Estimated by a model fitted to DFT

With ML-estimated r2SCAN meta-GGA, we obtain for migration of the Ru interstitial in monoclinic HfO₂ (charge state +2) a migration barrier of 3.8 eV. Calculations on the Zr(Si)–Nᵢ center in quartz (SiO₂) (P3₂21) with ML-predicted HSE06 hybrid DFT yield a pairing energy (isolated defects minus complex) for Fermi level at the valence band maximum of 0.59 eV. With surrogate HSE06 hybrid DFT, we obtain for a vacancy of Cd next to interstitial F in zinc-blende CdTe (F-43m) a pairing energy (isolated defects minus complex) for v(Cd)′′ + Fᵢ′ ⇌ (v(Cd)-Fᵢ)′′′ of -0.7 eV. With surrogate HSE06 hybrid DFT, we obtain for the B(Si)–Sc(C) center in 3C-SiC (F-43m) a pairing energy (isolated defects minus complex) for Fermi level in the middle of the gap of 2.44 eV. With ML-estimated HSE06 hybrid DFT, we obtain for the Mg(Zn)–Si(O) center in wurtzite ZnO (P6₃mc) a pairing energy (isolated defects minus complex) for neutral defects of -0.36 eV. Calculations on vacancy-assisted diffusion of substitutional C on P sites in zinc blende GaP (charge state 0) with ML-predicted r2SCAN meta-GGA yield a migration barrier of 2.66 eV. With ML-predicted HSE06 hybrid DFT, we obtain for the Ba(Mg)–Hᵢ center in rock salt MgO a pairing energy (isolated defects minus complex) for Fermi level in the middle of the gap of 0.4 eV. Calculations on a pair made of P on a lattice site and vanadium on a lattice site in diamond cubic Si with surrogate HSE06 hybrid DFT yield a pairing energy (isolated defects minus complex) for P(Si)• + vanadium(Si)× ⇌ (P(Si)-vanadium(Si))• of 0.38 eV. With estimated HSE06 hybrid DFT, we obtain for the Mg(B)–v(B) center in hexagonal BN a pairing energy (isolated defects minus complex) for Mg(B)′ + v(B)′ ⇌ (Mg(B)-v(B))′′ of 1.32 eV. Calculations on Be on Si's site next to Hf on Si's site in β-Si3N4 (P63/m) with ML-HSE06 hybrid DFT (remark: shallow levels aren't counted) yield a (-/2-) level relative to the valence band maximum of 1.54 eV. Calculations on the Be(Al)–Sn(Al) center in alpha-Al₂O₃ (R-3c) with estimated HSE06 hybrid DFT (remark: shallow levels aren't counted) yield a (0/2-) level relative to the valence band maximum of 6.26 eV. With surrogate HSE06 hybrid DFT, we obtain for the Ni(Ge)–Te(Ge) center in diamond-cubic Ge a pairing energy (isolated defects minus complex) for neutral defects of 2.25 eV. With ML-estimated HSE06 hybrid DFT, we obtain for the Bi(C)–Clᵢ center in C (Fd-3m) a pairing energy (isolated defects minus complex) for Bi(C)′ + Clᵢ× ⇌ (Bi(C)-Clᵢ)′ of 1.65 eV. With surrogate HSE06 hybrid DFT, we obtain for the O(Sn)–Clᵢ center in tetragonal rutile SnO₂ a pairing energy (isolated defects minus complex) for O(Sn)• + Clᵢ• ⇌ (O(Sn)-Clᵢ)•• of 1.06 eV. With estimated HSE06 hybrid DFT, we obtain for the Ca(Zr)–v(Zr) center in monoclinic ZrO₂ (P2₁/c) (remark: shallow levels aren't counted) a (4-/6-) level relative to the valence band maximum of 2.67 eV. Calculations on Cl on O's site next to interstitial Li in β-Ga2O3 (C2/m) with ML-predicted HSE06 hybrid DFT yield a pairing energy (isolated defects minus complex) for neutral defects of -0.35 eV. With surrogate r2SCAN meta-GGA, we obtain for I migration by the interstitial mechanism in La2O3 (P-3m1) (hexagonal, charge -1) a migration barrier of 0.91 eV. With ML-predicted HSE06 hybrid DFT, we obtain for the Na(Ge)–Feᵢ center in alpha-quartz GeO₂ (P3₁21) (remark: shallow levels aren't counted) a (+/0) level relative to the valence band maximum of 1.96 eV. Calculations on the C(O)–P(O) center in bixbyite Y₂O₃ with estimated HSE06 hybrid DFT yield a pairing energy (isolated defects minus complex) for Fermi level in the middle of the gap of 3.56 eV. With ML-estimated r2SCAN meta-GGA, we obtain for migration of the Ar interstitial in wurtzite AlN (charge state 0) a migration barrier of 1.14 eV. Calculations on migration of the Se interstitial in wurtzite GaN (charge state 0) with ML-estimated r2SCAN meta-GGA yield a migration barrier of 1.22 eV. Calculations on the Cd(Zr)–La(Hf) center in ordered Hf₀.₅Zr₀.₅O₂ (Pc) (ordered mixed crystal) with ML-estimated HSE06 hybrid DFT (remark: shallow levels aren't counted) yield a (2+/+) level relative to the valence band maximum of 0.26 eV. Calculations on the O(In)–Y(In) center in InGaZnO₄ (P2/m) (ordered mixed crystal) with ML-predicted HSE06 hybrid DFT (remark: shallow levels aren't counted) yield a (0/-) level relative to the valence band maximum of 2.29 eV. Calculations on the Br(Sb)–Zr(Ga) center in cubic GaSb with ML-estimated HSE06 hybrid DFT (remark: shallow levels aren't counted) yield a (2+/+) level relative to the valence band maximum of 0.1 eV. Calculations on the P(Si)–Cuᵢ center in zinc blende Si₀.₅Ge₀.₅ (F-43m) (ordered mixed crystal) with ML-HSE06 hybrid DFT yield a pairing energy (isolated defects minus complex) for neutral defects of 0.76 eV. With estimated HSE06 hybrid DFT, we obtain for migration of the vanadium interstitial in zinc blende InP (charge state +2) a migration barrier of 1.43 eV. Calculations on the Ti(Zn)–Liᵢ center in zinc blende ZnTe with ML-estimated HSE06 hybrid DFT (remark: shallow levels aren't counted) yield a (2+/+) level relative to the valence band maximum of 0.39 eV. With surrogate HSE06 hybrid DFT, we obtain for the Hf(In)–Liᵢ center in bixbyite In₂O₃ (Ia-3) a pairing energy (isolated defects minus complex) for Hf(In)• + Liᵢ• ⇌ (Hf(In)-Liᵢ)•• of -0.34 eV. Calculations on the As(B)–v(B) center in cubic BAs (F-43m) with ML-HSE06 hybrid DFT (remark: shallow levels aren't counted) yield a (0/-) level relative to the valence band maximum of 0.85 eV. Calculations on the S(O)–Naᵢ center in rutile TiO₂ (P4₂/mnm) with ML-estimated HSE06 hybrid DFT (remark: shallow levels aren't counted) yield a (3+/+) level relative to the valence band maximum of 1.5 eV. Calculations on the La(Mo)–Oᵢ center in 2H-MoS₂ (P6₃/mmc) with ML-estimated HSE06 hybrid DFT yield a pairing energy (isolated defects minus complex) for La(Mo)• + Oᵢ× ⇌ (La(Mo)-Oᵢ)• of 0.66 eV. Calculations on vacancy-assisted diffusion of substitutional N on F sites in fluorite-type CaF₂ (charge state -1) with ML-estimated r2SCAN meta-GGA yield a migration barrier of 1.42 eV.